Machine-learning estimates, not calculations

θ-Al2O3, In substituting for Al complexed with F substituting for O (In_Al–F_O) | ML-predicted HSE06 hybrid DFT | E_b (energy cost of separating the pair) for F_O^{+1} + In_Al^{0} ⇌ (F_O–In_Al)^{+1}: 0.15 eV
zinc-blende Si0.5Ge0.5 [F-43m, No. 216], interstitial Fe atom complexed with Al substituting for Ge (Fe_i–Al_Ge), chemically ordered alloy | ML-HSE06 hybrid DFT (remark: shallow levels aren't counted) | E(+1/0) - E_VBM: 0.04 eV
cubic TaC [Fm-3m, No. 225], vacancy-assisted diffusion of substitutional Cl on Ta sites, rock-salt | ML-estimated r2SCAN meta-GGA | migration barrier: 4.72 eV
InGaZnO4 [P2/m], B on Ga's site next to Mn on Zn's site, an ordered alloy | ML-estimated HSE06 hybrid DFT (remark: shallow levels aren't counted) | E(+2/+1) - E_VBM: 0.58 eV
o-HfO2 [Pca21, No. 29], interstitial K atom complexed with Y substituting for Hf (K_i–Y_Hf) | ML-HSE06 hybrid DFT (remark: shallow levels aren't counted) | E_CBM - E(0/-2): 0.33 eV
wurtzite AlN [P63mc], Se on N's site next to Zn on Al's site | surrogate HSE06 hybrid DFT (remark: shallow levels aren't counted) | E(+4/+2) - E_VBM: 0.11 eV
GeO2 [P3121], Cr migration by the interstitial mechanism, α-quartz, charge +1 | ML-estimated r2SCAN meta-GGA | migration barrier: 0.34 eV
4H-SiC, Sr substituting for Si complexed with Ga substituting for Si (Sr_Si–Ga_Si) | ML-predicted HSE06 hybrid DFT (remark: shallow levels aren't counted) | E(0/-1) - E_VBM: 0.9 eV
ZnTe, vacancy-assisted diffusion of substitutional Ge on Zn sites, q = 0 | ML-estimated r2SCAN meta-GGA | migration barrier: 1.68 eV
cubic CaF2, Y substituting for Ca complexed with Ti substituting for Ca (Y_Ca–Ti_Ca) | estimated HSE06 hybrid DFT | E_b (energy cost of separating the pair) for Ti_Ca^{0} + Y_Ca^{+1} ⇌ (Ti_Ca–Y_Ca)^{+1}: 0.25 eV
CdTe, vacancy-assisted diffusion of substitutional Mo on Cd sites, q = -2 | ML-estimated r2SCAN meta-GGA | migration barrier: 1.55 eV
monoclinic ordered Hf0.5Zr0.5O2 [Pc, No. 7], interstitial Li atom complexed with La substituting for Hf (Li_i–La_Hf), chemically ordered alloy | estimated HSE06 hybrid DFT (remark: shallow levels aren't counted) | E(-2/-3) - E_VBM: 5.53 eV
GaN, Ge substituting for Ga complexed with Cu substituting for Ga (Ge_Ga–Cu_Ga) | ML-estimated HSE06 hybrid DFT (remark: shallow levels aren't counted) | E(0/-1) - E_VBM: 1.34 eV
hexagonal Si3N4 [P63/m, No. 176], Re diffusing interstitially, β-phase, q = +1 | surrogate HSE06 hybrid DFT | migration barrier: 1.13 eV
cubic diamond (C), interstitial F atom complexed with B on a lattice site (F_i–B_C) | ML-estimated HSE06 hybrid DFT (remark: shallow levels aren't counted) | E(-1/-2) - E_VBM: 1.68 eV
tetragonal SrTiO3 [I4/mcm], S on O's site next to S on O's site | ML-estimated HSE06 hybrid DFT | E_b (energy cost of separating the pair) for S_O^{0} + S_O^{0} ⇌ (S_O–S_O)^{0}: 0.02 eV